| Crystal | Space group | Theory | Resistivity at 300 K [μΩ cm] |
|---|---|---|---|
| Sn$_{3}$PdSr | I4mm | ML-PBEsol+SOC | 23.4 |
| Cu3BS4 | I-42m | ML-DFT-PBEsol | 33.8 |
| Al$_{3}$Sr$_{4}$Ge | Pmm2 | ML-DFT-PBEsol | 80 |
| VMn$_{5}$N$_{5}$ | C2/m | ML-DFT-r2SCAN | 68 |